Output of a DFT surrogate for materials that may not exist (not simulated directly)

Task: estimate the ML-r²SCAN result for TiCoNaO₄ (001) in Pmmn (from the bulk band edges).
Answer: IP 3.3 eV

Q: What does ML-HSE06 give for RbYSO₃I₂ (001) in P1̄ (from the bulk band edges)?
A: The IP is 6.7 eV.

Task: estimate the ML-HSE06 result for Zn₂MgSe₃ (201) in Cm (from the bulk band edges).
Answer: IP 6.5 eV

Task: estimate the ML-HSE06 result for LiCs₂Cl₃ (001) in Pnma (from the bulk band edges).
Answer: IP 6.6 eV

Task: estimate the ML-HSE06 result for AlNdBaO₄ (210) in P2₁2₁2₁ (from the bulk band edges) (remark: 4f levels left out).
Answer: IP 6.4 eV

Task: estimate the ML-HSE06 result for PdSrO₃ (110) in C222₁ (from the bulk band edges).
Answer: IP 5.9 eV

Task: estimate the ML-HSE06 result for TiLaBr₃ (131̄) in P1̄ (from the bulk band edges).
Answer: IP 4.1 eV

Task: estimate the ML-HSE06 result for Sc₂OS (101̄7) in R3m (from the bulk band edges).
Answer: IP 3.6 eV

Task: estimate the ML-r²SCAN+U result for Rb₂VO₈P₂ (110) in P2₁2₁2₁ (from the bulk band edges).
Answer: IP 5.6 eV

Task: estimate the ML-r²SCAN+rVV10 result for a (100)-oriented surface of platinum difluoride (PtF₂) in P2₁/c (from the bulk band edges).
Answer: IP 6.6 eV

Task: estimate the ML-HSE06 result for CdCu₂SiSe₄ (112) in I4̄2m (from the bulk band edges).
Answer: IP 5.8 eV

Task: estimate the ML-HSE06 result for MnBa₂O₄ (001) in I4₁/acd (from the bulk band edges).
Answer: IP 3.8 eV

Q: What does ML-r²SCAN give for Na₃F₈ (010) in P2₁/c (from the bulk band edges)?
A: The IP is 8.7 eV.

Task: estimate the ML-HSE06 result for Ga₄Zn₃Sc₂Te₈Se₄ (100) in P422 (from the bulk band edges).
Answer: IP 5.7 eV

Task: estimate the ML-r²SCAN+rVV10 result for HfBeCs₂S₄ (001) in Fddd (from the bulk band edges).
Answer: IP 4.9 eV

Task: estimate the ML-HSE06 result for MgMn₂Fe₂P₄O₁₆ (302̄) in Pm (from the bulk band edges).
Answer: IP 7.5 eV